# Learned estimates of DFT results for materials that may not exist

Q: What does ML-r²SCAN+rVV10 give for Rb2U2TiS6 (space group C2/m)?
A: The plasma frequency is 0.53 eV.

Task: estimate the ML-HSE06 hybrid DFT result for Li on Mg's site in SrMg2N2 (space group P-3m1) (remark: further charges may be stable).
Answer: transition level above valence band (0/-1) 0.37 eV

Q: What does ML-HSE06 + spin-orbit coupling give for GaP0.875As0.125/AlP, pseudomorphic on AlP0.8125Sb0.1875(001) (remark: this method failed a lab check)?
A: The hole barrier from the first layer into the second is 0.68 eV.

Task: estimate the ML-HSE06 + spin-orbit coupling result for Al0.4375In0.5625P/Al0.875Ga0.125As0.75P0.25, pseudomorphic on Ge(110) (remark: this method failed a lab check).
Answer: hole barrier from the first layer into the second -0.10 eV

Task: estimate the ML-DD-RSH-CAM result for Si on P's site in CdP2 (space group P43212) (remark: further charges may be stable).
Answer: transition level above valence band (0/-1) 0.78 eV

Task: estimate the ML-r²SCAN on a learned potential's paths result for Rb vacancy (V_Rb) diffusion in Rb2Fr3IO6 (space group #12) (ion charge: 2, path: the easiest).
Answer: migration barrier 0.65 eV

Q: What does ML-BEEF-vdW, on RPBE's structures give for the (130) surface plane of titanium gallium carbide (Ti6GaC4) (space group #63)?
A: The adsorption energy of Cl by BEEF-vdW is -2.50 eV.

Q: What does ML-r2SCAN meta-GGA give for a Ge6W3Mo(31-1) slab (space group #11)?
A: The work function is 4.54 eV.

Q: What does ML-HSE06 hybrid DFT give for Li2AgMgO4 (space group Pc)?
A: The predicted band gap is 1.44 eV.

Task: estimate the ML-r2SCAN meta-GGA result for the (100) surface of ScPtBi (space group F-43m).
Answer: work function 3.84 eV

Q: What does ML-RPBE give for the (210) surface plane of cadmium beryllium sulfide (Cd4BeS5) (space group #82)?
A: The adsorption energy of OOH by RPBE is 4.24 eV.

Q: What does ML-HSE06 hybrid DFT give for interstitial O in YSiBO5 (space group #144) (remark: further charges may be stable)?
A: The transition level above valence band (+1/0) is 0.98 eV.

Task: estimate the ML-DD-RSH-CAM result for substitutional Si on the N site in barium azide (space group #11) (remark: further charges may be stable).
Answer: transition level above valence band (0/-1) 3.53 eV

Q: What does ML-r2SCAN meta-GGA give for a-Al0.64Sr0.36OxNy (N/(N+O) = 0.29) (remark: a learned potential made the glass)?
A: The formation energy is -2.54 eV/atom.

Task: estimate the ML-r2SCAN meta-GGA result for PdGa on GaSb(001).
Answer: interface energy 0.76 J/m²

Q: What does ML-r2SCAN meta-GGA give for the (310) surface of SrRh4Si4 (space group I422)?
A: The work function is 4.03 eV.

Q: What does ML-RPBE give for the (100) surface plane of calcium zinc silicide (Ca2ZnSi) (space group #38)?
A: The adsorption energy of O by RPBE is -1.88 eV.

Task: estimate the ML-r2SCAN meta-GGA result for HfVAs3O12 (space group #161).
Answer: hole mass 6.6 m_e

Q: What does ML-r2SCAN meta-GGA give for the (221) surface plane of EuZn13 intermetallic (space group #226)?
A: The work function is 3.98 eV.

Task: estimate the ML-RPBE result for the (111) surface of VIr (space group Cmcm).
Answer: adsorption energy of OH by RPBE -1.05 eV

Task: estimate the ML-r2SCAN meta-GGA result for a neutral P-site vacancy in As3GeP7 (space group #11) (P-rich).
Answer: defect formation energy 1.49 eV

Task: estimate the ML-r²SCAN+rVV10 result for the (131) surface of Y4KS2 (space group Cmcm).
Answer: surface energy 0.80 J/m²

Q: What does ML-HSE06 + spin-orbit coupling give for GaSb/Al0.1875In0.8125Sb, pseudomorphic on GaSb(001) (remark: this method failed a lab check)?
A: The hole barrier from the first layer into the second is -0.17 eV.

Task: estimate the ML-r²SCAN+rVV10 result for a neutral S-site vacancy in copper chromium vanadium sulfide (CuCr4VS8) (space group #51) (S-rich).
Answer: defect formation energy 2.86 eV